solid solution of lithium in copper at a temperature of 650 K by ML-r²SCAN -> free energy of grain boundary segregation -0.24 eV
solid solution of zirconium in titanium at a temperature of 500 K by ML-r²SCAN -> free energy of grain boundary segregation -0.17 eV